Within ML-hybrid DFT (HSE06), Nb2ZnSn2Rh2O13 (No. 186) is found to have a high-frequency relative permittivity of 5.16.

LaSbO4 (P21/c) was studied in ML-DFT (r2SCAN), where its high-frequency relative permittivity equals 3.96.

Y3Bi5O8I4F4 (No. 35) was studied in ML-DFT (r2SCAN), where its electronic part of the relative permittivity at the r²SCAN level equals 5.37.

Na4NpH2RuF14 (No. 42) was studied in ML-DFT (r2SCAN), where its electronic part of the relative permittivity at the r²SCAN level equals 2.30.

Within ML-hybrid DFT (HSE06), ZrTiInBrO6 (No. 4) is found to have a high-frequency relative permittivity of 4.68.

ScGa12BiTe3S14 (No. 2) was studied in ML-hybrid DFT (HSE06), where its high-frequency relative permittivity equals 6.17.

NiHf2S4 (No. 8) was studied in ML-HSEsol, where its high-frequency relative permittivity equals 10.7.

Within ML-DFT (r2SCAN), Rb4In4Te6SeO (No. 42) is found to have a high-frequency relative permittivity of 5.28.

Within ML-hybrid DFT (HSE06), Zn2SV3O8 (No. 148) is found to have a high-frequency relative permittivity of 4.75.

Within ML-r2SCAN and r2SCAN+rVV10, Pd2Se3SO12F4 (No. 141) is found to have a high-frequency relative permittivity of 3.20.

Within ML-DFT (r2SCAN), Ac3Tm3Sc8Cu2O23 (No. 14) is found to have a high-frequency relative permittivity of 4.69.

Within ML-hybrid DFT (HSE06), Mg2GeO4 (magnesium orthogermanate) (No. 139) is found to have a high-frequency relative permittivity of 3.32.

PdSiF6 (No. 225) was studied in ML-hybrid DFT (HSE06), where its high-frequency relative permittivity equals 2.17.

CsFeAsO4·6H2O (No. 44) was studied in ML-hybrid DFT (HSE06), where its high-frequency relative permittivity equals 2.36.

InGaFe2AgTe7Au (No. 14) was studied in ML-hybrid DFT (HSE06), where its high-frequency relative permittivity equals 10.6.

Within ML-r2SCAN+U and HSE06, Ti8Nb3SbO26 (P2/m) is found to have a high-frequency relative permittivity of 5.41.

Within ML-DFT (r2SCAN), SbIO5 (No. 9) is found to have an electronic part of the relative permittivity at the r²SCAN level of 4.29.

Within ML-hybrid DFT (HSE06), Mn3V2PbF15 (No. 15) is found to have a high-frequency relative permittivity of 2.48.

Within ML-DFT (r2SCAN), Rb16PdGe7Cl46 (I4/mmm) is found to have an electronic part of the relative permittivity at the r²SCAN level of 2.83.

Tl2Ti2Se7 (C2/m) was studied in ML-DFT (r2SCAN), where its electronic part of the relative permittivity at the r²SCAN level equals 11.3.

Within ML-hybrid DFT (HSE06), In2P3N7 (R-3m) is found to have a high-frequency relative permittivity of 5.09.

Within ML-DFT (r2SCAN), Ba2YbBiO6 (No. 148) is found to have a high-frequency relative permittivity of 4.73.

Tl3NaFe2O8 (No. 164) was studied in ML-r2SCAN+U and HSE06, where its high-frequency relative permittivity equals 4.56.

Within ML-hybrid DFT (HSE06), Hf3(BO3)4 (I-43d) is found to have a high-frequency relative permittivity of 2.67.

CaZnSi2O6 (P42mc) was studied in ML-r2SCANh, where its high-frequency relative permittivity equals 2.82.

Sr2GaTaO6 (strontium gallium tantalate) (No. 12) was studied in ML-DFT (r2SCAN), where its high-frequency relative permittivity equals 4.19.

Ba4Zn3F14 (No. 189) was studied in ML-hybrid DFT (HSE06), where its high-frequency relative permittivity equals 2.33.

Ba6Si2GeSe12 (No. 29) was studied in ML-r2SCAN and r2SCAN+rVV10, where its high-frequency relative permittivity equals 5.48.

YIn3Ag7B3PbS15 (No. 12) was studied in ML-hybrid DFT (HSE06), where its high-frequency relative permittivity equals 6.96.

Within ML-PBE0, Li2HfF6 (P21/c) is found to have a high-frequency relative permittivity of 2.10.

Y3Ga2Bi3O12 (No. 148) was studied in ML-HSE06, on the structure from r2SCAN, where its electronic contribution to the relative permittivity at the HSE06 level equals 4.59.

Within ML-hybrid DFT (HSE06), Lu2MgCu2MoO10 (No. 4) is found to have a high-frequency relative permittivity of 5.74.